ML-r2SCAN gives orthorhombic Y6SbSe5 (space group Iba2) an estimated energy band gap of 0.00 eV. ML-r2SCAN gives orthorhombic GaSeCl (space group Pnnm) an estimated energy band gap of 3.18 eV. ML-r2SCAN gives monoclinic CrIr2Ag (space group C2/m) an estimated energy band gap of 0.00 eV. ML-r2SCAN+rVV10 predicts that In2Al4As6H (space group P1) has an estimated energy band gap of 0.00 eV. ML-PBEsol predicts that Cu3Ag9Pd9S16O8 (space group P4/nmm) has an estimated energy band gap of 0.00 eV. ML-r2SCAN+rVV10 gives Ti3Si4Bi3 (space group C2/m) an estimated energy band gap of 0.00 eV. ML-r2SCAN gives Cs5Zr2V2In2Co2Se12 (space group P-1) an estimated energy band gap of 0.57 eV. ML-r2SCAN predicts that orthorhombic Sc4NbZn3N7 (space group C222_1) has an estimated energy band gap of 0.03 eV. ML-r2SCAN predicts that tetragonal Ba2Sc2Sn2O (space group I4/mmm) has an estimated energy band gap of 0.00 eV. ML-r2SCAN gives orthorhombic Ru3Rh2Ni (space group Cmmm) an estimated energy band gap of 0.00 eV. ML-r2SCAN gives Ba8GaSn2 (space group C2/m) an estimated energy band gap of 0.00 eV. ML-r2SCAN+rVV10 predicts that tetragonal Y4SnBi2 (space group I-42d) has an estimated energy band gap of 0.00 eV. ML-r2SCAN+rVV10 gives C6H8BrN3O5 (space group P-1) an estimated energy band gap of 2.92 eV. ML-r2SCAN+rVV10 gives tetragonal Be2GeSiN4 (space group I-42m) an estimated energy band gap of 3.99 eV. ML-r2SCAN+rVV10 predicts that CaZn2CrO6 (space group P-1) has an estimated energy band gap of 1.73 eV. ML-r2SCAN+U+rVV10 gives trigonal ZnB4O6F2 (space group P-3) an estimated energy band gap of 6.47 eV.